compound, space group, functional, refractive index
Bi2CdSe4, "R-3m, rhombohedral", ML-DFT (r2SCAN), 3.68
Na2ZnCl4, "Pmn2_1, orthorhombic", ML-hybrid DFT (HSE06), 1.586
RbLaSe2, "R-3m, rhombohedral", ML-r2SCAN and r2SCAN+rVV10, 2.19
SrAl2O4, "P6_3/mcm, hexagonal", "ML-r2SCAN, of the electrons alone, at long wavelengths", 1.656
Ba2CoMo2F13, "P-1, triclinic", ML-hybrid DFT (HSE06), 1.575
Ca2FeAl3O8, "P2_1, monoclinic", ML-hybrid DFT (HSE06), 1.70
BaCdSiTe2O2, "P-1, triclinic", ML-r2SCAN and r2SCAN+rVV10, 2.30
Na2ZnP2O7, "P2_1, monoclinic", ML-DFT (r2SCAN), 1.546